Estimated by a model fitted to DFT

| formula | space group | system | functional | remark | result |
|---|---|---|---|---|---|
| θ-Al2O3 | - | Ta interstitial, q = +5 | estimated r2SCAN | - | long-range migration barrier 2.32 eV |
| 4H-SiC | P63mc | Mg on Si's site next to Si on C's site | estimated HSE06 | - | binding energy with the Fermi level at the valence band's top 3.01 eV |
| wurtzite BeO | P63mc | nearest-neighbour configuration of Cr at an interstitial site and one S atom in place of a host O atom | ML-HSE06 | shallow levels aren't counted | ε(+2/+1) referenced to the valence band edge 3.9 eV |
| HfO2 | Pca21 | nearest-neighbor pair of a Fe interstitial and an Al atom occupying a Hf site | estimated HSE06 | shallow levels aren't counted | +2/+1 level below the conduction band minimum 3.81 eV |
| rock-salt MgO | - | nearest-neighbour configuration of the C-on-O substitution and a single Hf atom replacing Mg | estimated HSE06 | - | binding energy (positive if they attract) (C_O(-2) + Hf_Mg(+1) → C_O–Hf_Mg(-1)) 1.93 eV |
| bulk 2H-WSe2 | - | La occupying one W site and the Mo_W substitutional defect side by side | ML-predicted HSE06 | shallow levels aren't counted | ε(0/-1) measured down from the conduction band edge 1 eV |
| zinc-blende GaP | - | Zn replacing a Ga atom beside Br at a P site | ML-estimated HSE06 | - | energy released by the reaction Br_P(0) + Zn_Ga(-1) → Br_P–Zn_Ga(-1) 0.34 eV |
| wurtzite GaN | - | one Na atom in an interstitial position immediately neighbouring the Fe_Ga substitutional defect | surrogate HSE06 | shallow levels aren't counted | thermodynamic +1/0 level above the valence band 2.04 eV |
| bixbyite In2O3 | Ia-3 | first-neighbour pair formed by Be occupying one In site and an extra N atom between lattice sites | ML-estimated HSE06 | shallow levels aren't counted | +1/0 level relative to the VBM 2 eV |
| zinc-blende ZnTe | - | Br interstitial in the -1 charge state | ML-HSE06 | - | diffusion barrier 1.08 eV |
| argutite (GeO2) | - | Cl on O's site next to F on O's site | surrogate HSE06 | - | binding energy for Cl_O(+1) + F_O(+1) + 2 e⁻ → Cl_O–F_O(0) 0.04 eV |
| cubic BAs | F-43m | C occupying one As site directly beside the Mg-on-B substitution | ML-estimated HSE06 | - | binding energy for C_As(-1) + Mg_B(-1) + h⁺ → C_As–Mg_B(-1) 0.66 eV |
| bulk 2H-WS2 | - | Ge_W-Se_S pair | ML-HSE06 | - | binding energy of the pair in charge state -2 -0.06 eV |
| alpha-quartz SiO2 | P3221 | Cu_Si-Re_Si pair | estimated HSE06 | shallow levels aren't counted | ε(+1/0) − E_V 1.97 eV |
| β-Ga2O3 | - | complex of Ta on the Ga site and a vacancy on the Ga site | ML-predicted HSE06 | shallow levels aren't counted | +1/0 thermodynamic level (from VBM) 1.34 eV |
| wurtzite AlN | - | complex of the Ni interstitial and a single Li atom replacing Al at nearest-neighbour separation | ML-predicted HSE06 | shallow levels aren't counted | +2/+1 level relative to the VBM 0.07 eV |